* rhombohedral Ga7Te10(01-12) covered by body-centered cubic Mo(100): ML-r2SCAN+rVV10 with HSE06 band edges (remark: this method failed a lab check) electron injection barrier 0.90 eV
* amorphous Nb89Al11 oxide: ML-r2SCAN+rVV10 (remark: a learned potential made the glass) E-modulus 67 GPa
* Ca9Sb2Te6 [#162], Ca hopping between interstitial positions, ion charge: 1, path: the easiest: ML-r2SCAN+rVV10 on a learned potential's paths migration energy barrier 1.10 eV
* rhombohedral KDyS2(0001)/tetragonal CuInSe2(110) heterostructure: ML-r2SCAN+rVV10 with HSE06 band edges (remark: 4f levels left out) VBO (film − the substrate) 0.73 eV
* Mg13GeO12 [#12]: ML-HSE06 estimated VBM–CBM gap 0.63 eV
* Ti3GeO8 [#2], (-111) face: ML-r²SCAN IP 7.80 eV
* CuNiF5 [#71]: ML-HSE06 estimated VBM–CBM gap 2.45 eV
* orthorhombic PbO(100)/cubic HfO2(110) heterostructure: ML-r2SCAN+rVV10 with HSE06 band edges VBO (film − the substrate) 0.39 eV
* La3Cu9Ni6Sn2 [#63]: ML-r²SCAN estimated VBM–CBM gap 0.00 eV
* amorphous Cu75Mg25 oxynitride with 16% N: ML-r²SCAN (remark: a learned potential made the glass) static relative permittivity εr 13.0
* Mn3Cu4As3Se18 [C2]: ML-PBEsol + SOC room-temperature resistivity 143 μΩ cm
* L12 VRh3(100) on a cubic BeSe(110) substrate: ML-r2SCAN+rVV10 (remark: this method failed a lab check) separation work 2.20 J/m²
* MnP2 [#12]: ML-r²SCAN room-temperature resistivity 56 μΩ cm
* CsLiV2As2O11 [#79], one vanadium and one lithium atom with their lattice sites swapped, charge: 0: ML-r²SCAN site-exchange energy for two neighboring atoms 2.63 eV
* As4Ir [#166], (01-15) face: ML-r²SCAN E_vac − EF 4.83 eV
* interface of In0.5Al0.125Ga0.375As0.6875P0.3125 with GaAs0.9375Sb0.0625, coherently strained to (110)-oriented GaAs: ML-HSE06 + SOC (remark: this method failed a lab check) VBO (first layer − the second layer) -0.14 eV
* rhombohedral MoS2(0001)/orthorhombic Ag2BaSnS4(001) heterostructure: ML-r2SCAN+rVV10 with HSE06 band edges VBO (film − the substrate) -0.47 eV
* Sc6AsSe3S2 [#12]: ML-r²SCAN ωp 3.56 eV
* interface of In0.375Al0.1875Ga0.4375As with Hg0.0625Zn0.1875Cd0.75S, coherently strained to (001)-oriented AlSb: ML-HSE06 + SOC (remark: this method failed a lab check) VBO (first layer − the second layer) 1.09 eV
* amorphous Ti0.7Sc0.3O1.13N0.48 on GaN: ML-r2SCAN with hybrid band edges (remark: a learned potential made the glass; this method failed a lab check) conduction-band offset ΔEc (insulator relative to the semiconductor) 0.26 eV
* BaZr5Te10 [#2], (01-1) face: ML-r2SCAN+rVV10 surface energy 0.31 J/m²
* ScNbO4 [#119], (105) face: ML-r²SCAN IP 7.09 eV
* Ni3(AsO4)2 [P-1], (11-1) surface, from the bulk band edges: ML-r²SCAN IP 7.54 eV
* Gd3RhO6 [I-4], (100) surface: ML-r2SCAN+rVV10 surface energy 1.58 J/m²